Estimated by a model fitted to DFT

monoclinic HfO<sub>2</sub>, defect pair of an interstitial beryllium atom and a zirconium-for-hafnium substitution (Be<sub>i</sub>–Zr<sub>Hf</sub>) | ML-HSE06 | pair binding energy for (Zr<sub>Hf</sub>-Be<sub>i</sub>)<sup>-2</sup> formed from Zr<sub>Hf</sub><sup>0</sup> + Be<sub>i</sub><sup>-2</sup> (energy cost of separating the pair) 0.28 eV